Machine-learning estimates, not calculations

surrogate r2SCAN+rVV10 run on P42/mnm MoO2(001) on P-3m1 Co2AlSi2(11-20) finished: work of separation = 1.98 J/m²
surrogate r2SCAN+rVV10 run on NiB(110) (Cmcm) grown on LaPd3(111) (Pm-3m) finished: work of separation = 2.82 J/m²
surrogate r2SCAN+rVV10 run on W(111) (Im-3m) grown on NbPd3(101) (I4/mmm) finished: work of separation = 5.58 J/m²
surrogate r2SCAN+rVV10 run on CrB4(100) (Pnnm) grown on TaAs(103) (I41md) finished: work of separation = 3.31 J/m²
surrogate r2SCAN+rVV10 run on NbSe2(0001) (P63/mmc) grown on Nb2O5(001) (C2/c) (remark: this method failed a lab check: work of separation) finished: work of separation = 0.22 J/m²
surrogate r2SCAN+rVV10 run on Pb(001) coating on YSi(111) (CrB structure) (remark: this method has passed no lab check, and failed one on pairs that react) finished: work of separation = 1.15 J/m²
surrogate r2SCAN+rVV10 run on Hf(0001) (P63/mmc) grown on CoPt(001) (P4/mmm) finished: work of separation = 5.79 J/m²
surrogate r2SCAN+rVV10 run on SrHg(100) (Pm-3m) grown on Hf3Ge2(111) (P4/mbm) finished: work of separation = 2.07 J/m²
surrogate r2SCAN+rVV10 run on TiAl(001) (P4/mmm) grown on ThCl4(001) (I41/amd) (remark: this method failed a lab check: work of separation) finished: work of separation = 1.16 J/m²
surrogate r2SCAN+rVV10 run on ZrRu(110) (Pm-3m) grown on PdS(101) (P42/m) (remark: this method failed a lab check: work of separation) finished: work of separation = 3.11 J/m²
surrogate r2SCAN+rVV10 run on Co2FeAl(110) (Fm-3m) grown on Co2MnGe(110) (Fm-3m) finished: work of separation = 5.5 J/m²
surrogate r2SCAN+rVV10 run on P63/mmc Mg(10-10) on P6/mmm TaB2(10-11) finished: work of separation = 1.85 J/m²